# Values estimated by a neural network for materials that may not exist

Within ML-r²SCAN+rVV10 with HSE06 band edges, a LaMg₃(111) contact to hexagonal CdS(101̄0) (remark: this method failed a lab check) is found to have a Schottky barrier height for electrons of 0.0 eV.
Al vacancy migration in Al₃CeZn in I4mm (path: the easiest) was studied in ML-r²SCAN on a learned potential's paths, where its migration energy ΔEm equals 0.4 eV.
Within ML-r2SCAN, amorphous SiO2/HfO2 with an oxide layer of 75% La and 25% Pb (remark: a learned potential made the glass; this method failed a lab check; the HfO2 is largely crystalline) is found to have a shift in threshold voltage of -0.74 V.
Cu₂RhZr in I4/mmm was studied in ML-r2SCAN, where its bulk modulus K equals 173 GPa.
Within ML-r2SCAN, a (001) slab of Ga₃La₄Mg in P4/mmm is found to have a surface energy of 1.0 J m-2.
Within an ML model of an optimally tuned hybrid with spin-orbit coupling, Al₂As₄CaSi in I4̄ is found to have an estimated VBM–CBM gap of 1.8 eV.
Within ML-r2SCAN, amorphous Hf₀.₇Al₀.₂Si₀.₁O₁.₉ (remark: a learned potential made the glass) is found to have a static relative permittivity of 15.
The (11-1) surface of CuGa2RhS5 in Pm was studied in ML-r²SCAN+rVV10, where its E_vac − E_VBM equals 5.5 eV.